{"compound": "MoZr/amorphous HfO2, with 4.5 O/nm² at the interface", "method": "ML-r²SCAN", "remark": "a learned potential made the glass", "unrelaxed interfacial separation energy per unit area [J/m^2]": 3.54}
{"compound": "LiFeF3", "space_group": "P-1", "method": "ML-r²SCAN+U", "shear modulus G [GPa]": 26.2}
{"compound": "MgZrAuZn", "space_group": "Amm2", "method": "ML-r²SCAN", "ω_p [eV]": 3.65}
{"compound": "GaO", "space_group": "P-6m2", "system": "substitutional I impurity at the O site", "method": "ML-HSE06", "remark": "further charges may be stable", "trap level E_t − E_v (+1/0) [eV]": 2.31}